Please note that all values here are machine-learned estimates of the indicated method's results, not actual calculations or measurements. Some random noise has been added.

For a system consisting of the Sb_O–Ti_i center in bixbyite In2O3, the ML-DFT-HSE06 pairing energy (> 0 is attractive) for neutral pair from neutral constituents is about 2.1 eV.
The relaxed separation energy per unit area obtained with ML-DFT-r2SCAN for the Pb(111)/MgO(110) boundary decorated with Cr at a coverage of 0.57 ML (remark: not checked against measurements) is 0.99 J m⁻².
Within ML-DFT-HSE06, the binding energy Eb (neutral defects, energy released on pairing) for Mn on Ge's site next to interstitial Fe in zinc-blende SiGe (F-43m, an ordered alloy) comes to about 1.9 eV.
For a single Ru interstitial at the interface between IrGe and Ge(110) (remark: an idealized interface), ML-DFT-r2SCAN gives the best-site segregation energy (interface minus semiconductor interior) as -2.5 eV.
The value we adopt for the ML-DFT-r2SCAN segregation energy per atom (most stable interface position minus a position inside the semiconductor) of IrGe on Si(111) with one Mn atom in an interstitial position at the interface (remark: an idealized interface) is about -1.48 eV.
ML-DFT-HSE06 binding energy (positive if they attract) (between neutral defects) for a scandium dopant on an yttrium site next to a strontium dopant on an yttrium site in cubic Y₂O₃: 0.7 eV.
We consider a single Ni interstitial at an interface site in the Y2Au/Si(001) stack (remark: an idealized interface), for which the ML-DFT-r2SCAN solute segregation energy (energy with the dopant at its preferred interface site less that with it in the semiconductor) is -1.3 eV.
With the ML-DFT-r2SCAN functional, the energy of segregation (dopant at the optimal interface site minus dopant in the semiconductor) for Ga occupying one Si site placed at the Co-on-Si(001) interface (remark: an idealized interface) works out to about -1.3 eV.
Turning to Ta(110) on ZrN(001) with F at a coverage of 3/4 ML between them (remark: not checked against measurements), the ML-DFT-r2SCAN relaxed interfacial work of separation amounts to about 1.0 J m⁻².
In the ML-r²SCAN+rVV10 description of the Tl(0001)-on-Mo2C(110) interface carrying F at a dose of 6.7e14 cm^-2 (remark: this method has passed no lab check, and failed one on pairs that react), the separation energy per unit area (after relaxation, impurity kept on the side that minimizes the energy) is about 0.9 J m⁻².
Our ML-DFT-HSE06 estimate of the pair binding energy (energy cost of separating the pair) for neutral defects for H incorporated on the O sublattice adjacent to As incorporated on the O sublattice in tetragonal germanium dioxide is 0.3 eV.
In ML-DFT-HSE06, the binding energy of the complex (positive if bound) for neutral defects associated with the C$_{\mathrm{N}}$-Zr$_{\mathrm{i}}$ associate in gallium mononitride (GaN) is 3.8 eV.
